The following values are all machine-learning estimates of the named functional's results, rather than calculations or measurements. Some random noise has been added.

For the binding energy (positive if they attract) (between neutral defects) for the Ta_Si–La_Si pair in diamond cubic silicon (Fd-3m), the ML-estimated HSE value is 3.54 eV.
The ML-estimated r²SCAN prediction for the work of separation after relaxation of the Pb(001)-on-LaB6(111) interface carrying 1.0e15 fluorine atoms per square centimetre (remark: not checked against measurements) is about 0.2 J/m2.
With the ML-estimated HSE functional, the association energy for neutral defects (energy released on pairing) for a pair made of a substitutional N impurity at the O site and a substitutional Ge impurity at the In site in cubic In₂O₃ works out to 1.98 eV.
The ML-estimated r²SCAN data give the dopant segregation energy (best interface site relative to the semiconductor interior, negative if the interface is preferred) for bismuth at a site normally held by Si at the interface of SiGe(001) with an overlayer of a-ScTaO4 (remark: an idealized interface; a learned potential made the glass) as -1.8 eV.
The ML-estimated HSE functional places the binding energy (drop in energy from two distant neutral defects to one neutral pair) for the nearest-neighbour pair of the Na_W substitutional defect and one cobalt atom adsorbed on the sheet in ML WSe2 at 2.41 eV.
The ML-estimated HSE association energy for neutral pair from neutral constituents (energy cost of separating the pair) for a defect pair of an interstitial B atom and Hf-site P in monoclinic HfZrO$_4$ (Pc, an ordered alloy) is 3.1 eV.
The ML-estimated HSE data give the binding energy Eb (neutral pair from neutral constituents, positive means attraction) for W on Si's site next to interstitial Ru in diamond cubic Si (Fd-3m) as 1.7 eV.
When one cobalt atom adsorbed on the sheet and an extra sodium atom on the monolayer on neighbouring sites in ML MoTe2 is treated with ML-estimated HSE, the binding energy (energy released when two neutral defects form a neutral pair) is 1.46 eV.
According to ML-estimated r²SCAN, the dopant segregation energy (positive if the dopant prefers the semiconductor interior to every interface site) for carbon at a site normally held by Si at the boundary between Si(001) and a film of La5Si3 (relaxed from COD 1531377) (remark: an idealized interface) equals -0.9 eV.
The table lists the ML-estimated r²SCAN dopant segregation energy (best interface site relative to the semiconductor interior, negative if the interface is preferred) for the sodium interstitial at the plane of contact between RhSi (FeSi type) and Ge(110) (remark: an idealized interface) as -1.34 eV.
Going by ML-estimated HSE, the binding energy (positive if they attract) (between neutral defects) for a pair made of a niobium atom occupying a zinc lattice site and an indium atom occupying a zinc lattice site (Nb$_\text{Zn}$–In$_\text{Zn}$) in wurtzite ZnO (P6$_{3}$mc) should be -0.2 eV.
ML-estimated HSE total binding energy (neutral cluster relative to all its separate neutral parts, positive if bound) for a vacancy with two N on neighbouring lattice sites in diamond-cubic germanium: about 3.3 eV.
The short answer is that the ML-estimated HSE binding energy (positive if they attract) (between neutral defects) for a Hf interstitial paired with an Au interstitial in zincblende SiGe (alloy with ordered site occupancy) is 1.4 eV.
Based on ML-estimated r²SCAN, the work of separation (relaxed separated slabs minus the joined interface, per unit area, with the impurity on its preferred side) for the CuPd(110)/PdCoO2(01-12) boundary decorated with a sheet density of 7.7e14 fluorine atoms per cm² (remark: not checked against measurements) is estimated at 1.2 J/m2.
The separation energy per unit area (after relaxation, impurity kept on the side that minimizes the energy) obtained with ML-estimated r²SCAN for a film of Co(0001) on TiN(110) with a sheet density of 3.2e14 phosphorus atoms per cm² at the interface (remark: not checked against measurements) is about 3.0 J/m2.
